Machine-learning estimates, not calculations

We ran ML-estimated HSE06 on interstitial C next to interstitial F in alpha-quartz GeO2 [P3121] and found that its pairing energy ((C_i–F_i) (q = +1) formed from C_i (q = +2) + F_i (q = -1), positive = bound) is 2.83 eV.
We ran ML-HSE06 on a zirconium–copper defect pair (Zr_Al–Cu_i) in alpha-Al2O3 and found that its pairing energy ((Zr_Al–Cu_i) (q = +1) formed from Zr_Al (q = 0) + Cu_i (q = +1), positive = bound) is 0.65 eV.
We ran estimated r²SCAN on nitrogen diffusing interstitially in SiC [P63mc, no. 186] (4H, q = +3) and found that its migration barrier is 1.8 eV.
We ran surrogate HSE06 on a molybdenum–phosphorus defect pair (Mo_In–P_In) in bixbyite In2O3 [Ia-3, no. 206] and found that its pairing energy (EF at the CBM, positive = bound) is 0.44 eV.